BaSn2P2WSe12 in I-4, neutral vacant Sn site (Va_Sn), Sn-rich by ML-r²SCAN+rVV10 -> formation energy E_f 1.37 eV
MoCu2MnAl2 in P4mm, neutral vacant Al site (Va_Al), Al-rich by ML-r²SCAN -> formation energy E_f 2.18 eV
Ta5O9 in P-1, neutral vacant O site (Va_O), O-rich by ML-r²SCAN -> formation energy E_f 5.80 eV
KZn2(BO3)Br2 in R32, neutral vacant O site (Va_O), O-rich by ML-r²SCAN -> formation energy E_f 5.67 eV
Ni6SiTe2 in I-4m2, neutral Te vacancy, Te-rich by ML-r²SCAN -> formation energy E_f 2.46 eV
titanium(II) oxide in Cm, neutral vacant O site (Va_O), O-rich by ML-r²SCAN -> formation energy E_f 6.12 eV
Sc7TaN8 in Fm-3m, neutral N vacancy, N-rich by ML-r²SCAN -> formation energy E_f 4.24 eV
CaCu2O3 in Cmmm, neutral vacant O site (Va_O), O-rich by ML-r²SCAN -> formation energy E_f 2.56 eV
MgZn7Se8 in F-43m, neutral vacant Se site (Va_Se), Se-rich by ML-r²SCAN -> formation energy E_f 3.91 eV
ScRh4Ga3 in I4/mmm, neutral vacant Ga site (Va_Ga), Ga-rich by ML-LDA -> formation energy E_f 1.79 eV
GeIn2 in P-3m1, neutral vacant In site (Va_In), In-rich by ML-r²SCAN -> formation energy E_f 0.62 eV
CaMgNb2FeO8 in P-1, neutral vacant O site (Va_O), O-rich by ML-r²SCAN+U -> formation energy E_f 5.90 eV
AgInSnO4 in I-4, neutral vacant O site (Va_O), O-rich by ML-r²SCAN+rVV10 -> formation energy E_f 2.66 eV
AgNi2O4 in R-3m, neutral vacant Ag site (Va_Ag), Ag-rich by ML-r²SCAN+U -> formation energy E_f 1.31 eV
Tm2Ni12Sn7 in P-6, neutral Tm vacancy, Tm-rich by ML-r²SCAN -> formation energy E_f 3.34 eV
Fr2AuCl in P4/mmm, neutral vacant Fr site (Va_Fr), Fr-rich by ML-r²SCAN+rVV10 -> formation energy E_f 3.15 eV